These calculated values have been blurred a little, so none is exact.

The predicted electron barrier for monolayer BiOCl on NbS2 (remark: this method failed a lab check: a barrier's change between two contacts, against spectra), using approximate r²SCAN+rVV10 with HSE06 band edges, is about 1.46 eV.
System: vacancy-assisted diffusion of substitutional nitrogen on oxygen sites in ZnO (q = +1); functional: approximate DFT (r2SCAN); top of the highest hop in which the guest moves: 1.24 eV.
Approximate hybrid DFT (HSE06) predicts the migration barrier (in all three dimensions) for interstitial molybdenum diffusion in Cu2O (No. 224, cuprite, q = +2) (remark: The search reached its limit of time before it had tried every likely hop, so a lower path is likelier than usual) to be 0.9 eV.
Note that the approximate hybrid DFT (HSE06) binding energy (positive if they attract) (between neutral defects) for gallium-site zinc complexed with a gallium antisite on the antimony site in GaSb (remark: Ga_Sb(0) may not be converged) is about 0.36 eV.
Entry for interstitial silicon diffusion in SnO2 (No. 136, rutile, q = +4) (remark: In r2SCAN a form with the displaced host atom further from the guest, or the host further rearranged, lies up to 0.2 eV below the lowest compact form): approximate DFT (r2SCAN) migration barrier (along [0 0 1]) = 0.37 eV.
With exchange and correlation described by approximate PBE0, the transition level below conduction band (0/-2) for the hydrogen interstitial complexed with the hydrogen interstitial in rhombohedral AlLaO3 (remark: at or just beyond a band edge in HSE06) is 0.02 eV.
Note that the approximate DFT (r2SCAN) migration barrier (within the (0 0 1) plane) for vacancy-assisted diffusion of substitutional carbon on nitrogen sites in AlN (q = +2) is about 3.50 eV.
We report the approximate DFT (r2SCAN) upper bound on the migration barrier (within the (0 1 0) plane) for Sc migration by the vacancy mechanism in HfO2 (Pca21, polar orthorhombic, on Hf's site, paired with a vacancy of Hf, charge -5) (remark: The guest and the vacancy have formal charges of one sign, so they may repel, and be kept together only by the definition; The r2SCAN search in 96 sites also met a path whose top is at only about 2.2 eV) as about 2.94 eV.
For selenium-site chlorine in 2H-WSe2 (No. 194), the transition level above valence band (+1/0) expected from approximate hybrid DFT (HSE06) is about 1.1 eV.
The entry for GaP(001) covered by ScCu (remark: this method failed its lab check) records the approximate r²SCAN with HSE06 band edges hole barrier as about 1.6 eV.
At the approximate DFT (r2SCAN) level, the free energy of segregation to grain boundaries for the Cu host with Cd solute at T = 700 K is about -0.53 eV.
With exchange and correlation described by approximate r²SCAN+rVV10, the unrelaxed work of separation for the Sn(101)/single-layer GaS contact is 0.1 J/m².
Our approximate r²SCAN (VASP, relaxed) estimate of the segregation energy from the bulk for Sb substituting for Si in plane 1 (site 1, 4 Si neighbors) at the a-Ni0.50Si0.50/Si interface, sample 3 is about -1.01 eV.
We report the approximate hybrid DFT (HSE06) partition energy (inside Al0.25Ga0.75As less inside GaAs) for In replacing Al or Ga at the interface of Al0.25Ga0.75As grown on GaAs(001) (impurity sheet density 1.56×10¹⁴ cm⁻²) as about -0.08 eV.
Entry for Sc on Hf's site next to a vacancy of O in HfZrO4 (Pc, an ordered alloy): approximate PBE0 transition level above valence band (0/-1) = 4.5 eV.
Q: What is the approximate DFT (r2SCAN) solute-vacancy binding energy (positive if they attract) for vacancy-assisted diffusion of substitutional rhenium on gold sites in Au? A: about 0.00 eV.
[approximate DFT (r2SCAN)] The transition level above valence band (-2/-3) for Mg on Hf's site next to a vacancy of O in monoclinic HfO2 (P21/c) (remark: at or just beyond a band edge in HSE06) is 4.75 eV.
We consider indium-site tin complexed with indium-site tin in InP, for which the approximate hybrid DFT (HSE06) binding energy (positive if they attract) (between neutral defects) is about -0.11 eV.
